- In₂SnBr₈ [C2/m, #12]: ML-r²SCAN+rVV10 splitting of the top two valence bands 0.775 eV
- K₂CaAs₂O₇ [P2₁/c, #14]: ML-DFT-r2SCAN splitting of the top two valence bands 0.001 eV
- Mg₂CoH₇ [Fm3̄m, #225]: ML-DFT-r2SCAN splitting of the top two valence bands 0.002 eV
- BaPdCl₆ [R3̄, #148]: ML-DFT-r2SCAN splitting of the top two valence bands 0.005 eV